Estimated by a model fitted to DFT

formula	theory	remark	result
P4_2/mnm TaO2(110)/P6_3/mmc Pt2B(0001) junction	surrogate r2SCAN+rVV10	-	work per unit area to separate the interface into two free surfaces 2.02 J m⁻²
Cmce Ga(001) on Pnnm CuSe2(010)	surrogate r2SCAN+rVV10	-	work per unit area to separate the interface into two free surfaces 0.98 J m⁻²
P63/m Nb3Se4(10-10) on Pm-3m NiAl(110)	surrogate r2SCAN+rVV10	-	work per unit area to separate the interface into two free surfaces 1.43 J m⁻²
Y(0001)/B-terminated aluminium diboride-type ZrB2(0001) interface	surrogate r2SCAN+rVV10	this method has passed no lab check, and failed one on pairs that react	reversible work per unit area to separate the interface into two free surfaces 5.33 J m⁻²
Fd-3m LaPt2(111) on Pmc21 AlInN2(010) [wurtzite (10-10)]	surrogate r2SCAN+rVV10	this method failed a lab check: work of separation	work per unit area to separate the interface into two free surfaces 2.93 J m⁻²
Fm-3m TaC(100)/Fm-3m Li2S(110) junction	surrogate r2SCAN+rVV10	this method failed a lab check: work of separation	work per unit area to separate the interface into two free surfaces 0.68 J m⁻²
P63/mmc Hf(0001) on Fm-3m TaC(100)	surrogate r2SCAN+rVV10	-	work per unit area to separate the interface into two free surfaces 3.63 J m⁻²
I4_1md NbAs(001)/Fm-3m Cu(111) junction	surrogate r2SCAN+rVV10	-	work per unit area to separate the interface into two free surfaces 4.01 J m⁻²
P6_3/mmc Ti2GaC(0001)/Pnma PtGe(011) junction	surrogate r2SCAN+rVV10	-	work per unit area to separate the interface into two free surfaces 3.78 J m⁻²
Pm-3m ErMg(100)/Im-3m Fe(100) junction	surrogate r2SCAN+rVV10	-	work per unit area to separate the interface into two free surfaces 2.93 J m⁻²
P3_221 SiO2(10-11)/F-43m BAs(110) junction	surrogate r2SCAN+rVV10	-	work per unit area to separate the interface into two free surfaces 1.56 J m⁻²
Fd-3m LiZn(110)/P6_3/mmc SrCuAs(10-10) junction	surrogate r2SCAN+rVV10	this method failed a lab check: work of separation	work per unit area to separate the interface into two free surfaces 1.13 J m⁻²
Be(0001)/W-terminated CuAl2-type W2B(001) interface	surrogate r2SCAN+rVV10	this method has passed no lab check, and failed one on pairs that react	reversible work per unit area to separate the interface into two free surfaces 4.82 J m⁻²
Pm-3n V3Si(110)/Fd-3m C(111) junction	surrogate r2SCAN+rVV10	this method failed a lab check: work of separation	work per unit area to separate the interface into two free surfaces 6.11 J m⁻²
Pnma HfSi(001) on I41/amd TiO2(101)	surrogate r2SCAN+rVV10	this method failed a lab check: work of separation	work per unit area to separate the interface into two free surfaces 1.32 J m⁻²
Cmcm SrSn(001) on Fm-3m Ca(110)	surrogate r2SCAN+rVV10	-	work per unit area to separate the interface into two free surfaces 1.12 J m⁻²